{"formula": "CdWSiO6", "sg": "P312", "xc": "ML-r2SCAN meta-GGA", "bulk modulus K [GPa]": 156}
{"formula": "Sr₂Y₂Al₂GeSe₆", "sg": "#123", "xc": "ML-r2SCAN meta-GGA", "predicted band gap E_g [eV]": 0.0}
{"formula": "amorphous Si₀.₈₇B₀.₁₃O₁.₇₆₆N₀.₁₁₃", "xc": "ML-r2SCAN with HSE06's shift", "remark": "a learned potential made the glass; this method failed a lab check", "predicted Tauc optical gap [eV]": 7.1}
{"formula": "Hf2NiP", "sg": "P21/m", "xc": "ML-r2SCAN meta-GGA", "plasma frequency ω_p [eV]": 3.4}
{"formula": "magnesium niobium germanide MgNbGe", "sg": "#139", "xc": "ML-GGA-PBEsol", "resistivity ρ at 300 K [μΩ cm]": 23}
{"formula": "ZrNi on Si(111)", "xc": "ML-r2SCAN meta-GGA", "interfacial energy per unit area (γ_int) [J m⁻²]": -0.5}
{"formula": "C₁₂H₁₂F₄S₈Zn", "sg": "#2", "xc": "ML-r2SCAN+rVV10", "remark": "without LO-TO splitting", "top zone-centre optical mode [1/cm]": 3044}
{"formula": "Ac6WO12", "sg": "R-3", "case": "(21-34) surface, from the bulk band edges", "xc": "ML-HSE06 hybrid DFT", "ionization potential (IP) [eV]": 5.2}